ML estimates for known or invented materials (not calculations)

With ML-r2SCAN+rVV10, we obtain for amorphous In60Sn32Zn8 oxide (remark: a learned potential made the glass) a Young's modulus (Y) of 113 GPa.
With ML-DFT (r2SCAN), we obtain for the (110) surface of Y4Pd3 (I-43d) a CO adsorption energy (r2SCAN) of -2.6 eV.
With ML-r2SCAN+rVV10, we obtain for Cs₆MgSb₂TeSe₈ (P1̄) (remark: without LO-TO splitting) a highest optical phonon frequency at Γ of 300 cm-1.
Calculations on I4mm Pb2ZrTiO6(110) [perovskite (100)] on P-3m1 SnSe2(0001) with ML-r2SCAN+rVV10 with HSE06 band edges yield a valence-band offset (film minus the substrate) of 0.5 eV.
Calculations on a dilute solid solution of silver in Pd (C2/m) with ML-r2SCAN+rVV10 yield an impurity solution energy relative to its pure element of 0.1 eV.
Calculations on the In₀.₆₈₇₅Al₀.₃₁₂₅As₀.₇₅P₀.₂₅/GaSb heterojunction, coherently strained to (001)-oriented InAs with ML-HSE06 with spin–orbit coupling (remark: this method failed a lab check) yield a valence-band offset (first layer minus the second layer) of -0.7 eV.
With ML-DFT (r2SCAN), we obtain for K₄MnNp₃O₁₂ (Im3̄m) an electron effective mass m* of 3 m0.
Calculations on amorphous FeSiC (atomic ratio Fe:Si:C = 47:41:12) with ML-DFT (r2SCAN) (remark: a learned potential made the glass) yield a formation energy of 0.1 eV per atom.
Calculations on RbZn3MoHO7 (P-3m1) with ML-DFT (r2SCAN) yield a hole effective mass of 4 m0.
With ML-r2SCAN+rVV10, we obtain for amorphous GaGeTeSe (atomic ratio Ga:Ge:Te:Se = 23:28:31:18) (remark: a learned potential made the glass) a Young's modulus (Y) of 35 GPa.
With ML-DFT (r2SCAN), we obtain for a dilute solid solution of vanadium in Fe (Im3̄m) an impurity solution energy relative to its pure element of -0.4 eV.
Calculations on amorphous Ta–Hf–Sn–Zr–O (18.2 at.% Ta, 4.2 at.% Hf, 4.2 at.% Sn, 3.6 at.% Zr and 69.7 at.% O) with ML-DFT (r2SCAN) (remark: a learned potential made the glass) yield an εs of 18.